1. monoclinic SrLaMnRhO6 in P2_1: ML-r2SCAN+U net magnetization 0.318 T
2. monoclinic Y2MnO5 in P2_1/c: ML-r2SCAN+U separation between the lowest conduction band and the next one of the same spin 0.01 eV
3. monoclinic BaPu(PO4)2 in C2/m: ML-r2SCAN shifted to the HSE06 gap Abbe number (νd) 38.9
4. tetragonal Sc3MgSn12 in P4/mmm: ML-r2SCAN volume-normalized absorption cross section of a small nanosphere in water (700–1350 nm) 2.15 μm²/μm³